orthorhombic Sc<sub>3</sub>SiS<sub>2</sub> in Immm by ML-r²SCAN → square root of the mean-square Fermi velocity 6.50 ×10⁵ m/s